These notes report only estimates from a machine-learned model of what the named methods would give, not calculations or measurements. Some random noise has been added.

For a single Cu interstitial located at the Si(001)/Hf5Ga3 boundary (remark: an idealized interface), we find the ML-estimated DFT (r2SCAN) energy of segregation (dopant at the optimal interface site minus dopant in the semiconductor) to be -2.1 eV.
For bixbyite-structured In2O3(110) coated with Bi(0001), with 13.8 atoms/nm² of C at the boundary (remark: this method failed a lab check: a work of adhesion's change between two substrates), the work of separation at the ML-estimated r²SCAN+rVV10 level of theory is 0.6 J m-2.
Using ML-estimated hybrid DFT (HSE06), we find that the binding energy E$_{b}$ (neutral pair from neutral constituents, isolated defects minus complex) for Se$_{As}$-Au$_{i}$ in CuAu-type InGaAs$_{2}$ (compositionally ordered alloy) is 0.3 eV.
Based on ML-estimated hybrid DFT (HSE06), the defect binding energy (pair and separate parts all uncharged, positive means bound) for the 1NN complex of a single Al atom replacing Mo with one Sc atom adsorbed on the sheet in 1L-MoSe2 is estimated at about 2.74 eV.
This section concerns the CoSi2 (fluorite type)/Ge(001) heterointerface hosting Cr at an interstitial site (remark: an idealized interface), whose dopant segregation energy in ML-estimated DFT (r2SCAN) is -4.2 eV.
For interstitial Hf at an interface site in the TiIr/Si(001) stack (remark: an idealized interface), the best-site segregation energy (interface minus semiconductor interior) expected from ML-estimated DFT (r2SCAN) is -3.0 eV.
The entry for Tl(0001) bonded to O-terminated PtCoO2(0001) with 9.0 F atoms per square nanometre in between (remark: this method has passed no lab check, and failed one on pairs that react) records the ML-estimated r²SCAN+rVV10 film-substrate work of separation (including relaxation, with the impurity remaining on the surface where it is more stable) as about 2.12 J m-2.
According to ML-estimated DFT (r2SCAN), the segregation energy per dopant atom for an interface between a-Nb2O5 and Si(001) containing the Fe interstitial (remark: an idealized interface; a learned potential made the glass) equals -0.8 eV.
For a system consisting of Rh(001) on O-terminated PdCoO2(0001) with 10.9 Ti atoms per square nanometre between them (remark: not checked against measurements), the ML-estimated DFT (r2SCAN) work of separation after relaxation is about 5.7 J m-2.
For the relaxed interfacial work of separation of Fe(110) on Co-terminated CoSi(111) with 4.5 atoms/nm² of H where the two meet (remark: this method has passed no lab check, and failed one on pairs that react), ML-estimated r²SCAN+rVV10 yields about 3.33 J m-2.
The ML-estimated DFT (r2SCAN) value of the minimum segregation energy (interface minus semiconductor interior, at the most favourable site) for the Al-on-Si substitution at the interface of Si(001) with an overlayer of a-Ta0.6Si0.4O2.3 (remark: an idealized interface; a learned potential made the glass) is -1.11 eV.
The ML-estimated hybrid DFT (HSE06) prediction for the pair binding energy (isolated defects minus complex) for neutral defects of the selenium-chlorine pair (Se_O–Cl_i) in quartz-type germania is 0.85 eV.
